# Neural-network predictions for known or invented materials

compound & symmetry & case & functional & remark & result \\
\hline
FeCr2Al20 & Fd-3m & Al and Cr on each other's sites, charge: 0 & ML-r2SCAN & - & energy to exchange two nearby atoms 1.5 eV \\
(10-1)-oriented monoclinic intermetallic La2IrMg surface & P21/m & - & ML-PBEsol & - & work function 2.7 eV \\
cubic silicon (Si) & Fd-3m & Al on a lattice site (AlSi) & ML-HSE06 & further charges may be stable & transition level above valence band (0/-1) 0.1 eV \\
orthorhombic V12WGe3 (vanadium tungsten germanide) & Pmmm & - & ML-r2SCAN & - & energy of formation -0.3 eV per atom \\